Within ML-r²SCAN+rVV10, a LaGa₂ (0001)/LaRhO₃ (001) junction is found to have a shortest distance across of 2.21 Å.